Throughout this document, values are a machine-learned model's estimates of what the named functional would produce, not calculations or measurements. Some random noise has been added.

We report the ML-predicted HSE06 total association energy (energy released when the vacancy and all dopants come together, all species neutral) for a single PB3V defect in diamond cubic silicon as 3.8 eV.
Method: ML-predicted HSE06; property: interstitial detachment energy (cost of moving the added interstitial far from the cluster, all species neutral); structure: a vacancy whose nearest neighbours include four C in diamond-cubic germanium after capturing an extra vanadium atom between lattice sites; value: 4.6 eV.
With the ML-predicted HSE06 functional, the pairing energy (neutral defects, > 0 is attractive) for Fe on Ge's site next to S on Ge's site in diamond-cubic Ge (Fd-3m) works out to 1.97 eV.
We report the ML-predicted HSE06 neutral-interstitial binding energy for an interstitial Fe atom added to the N4V cluster in diamond-cubic Ge (Fd-3m, #227) as about 0.7 eV.
Evaluating the complex binding energy for neutral defects (energy released on pairing) for the gold-niobium pair (Au_{Ge}–Nb_{Ge}) in diamond-cubic germanium with ML-predicted HSE06 gives 0.6 eV.
The ML-predicted HSE06 data give the trap binding energy (last interstitial only, all species neutral, positive if trapped) for a vacant site bordered by one Sb in substitutional positions in Ge (germanium) with interstitial Zr attached as 2.6 eV.
Note that the ML-predicted HSE06 binding energy (positive if they attract) (between neutral defects) for a C–Cr defect pair (CSi–CrSi) in Si (silicon) is 1.59 eV.
The attachment energy (one extra neutral interstitial joining a neutral cluster, positive if bound) for the complex formed when N at an interstitial site joins a vacancy with three Zn on neighbouring lattice sites in diamond cubic Si (#227), according to ML-predicted HSE06, is 3.42 eV.
ML-predicted HSE06 puts the association energy (neutral pair from neutral constituents, positive means attraction) for Sc on the Si site next to W on the Ge site in zinc-blende Si$_{0.5}$Ge$_{0.5}$ (F$\bar{4}$3m, cubic, alloy with ordered site occupancy) at 1.6 eV.
At the ML-predicted HSE06 level, the interstitial trapping energy for the SeV complex in germanium (Ge) after capturing the O interstitial (remark: all defects neutral) is 1.5 eV.
Within ML-predicted HSE06, the binding energy (positive if they attract) (between neutral defects) for a complex of Cd at the Ge position and Ru at the Si position in zinc-blende Si0.5Ge0.5 (an ordered alloy) comes to 0.5 eV.
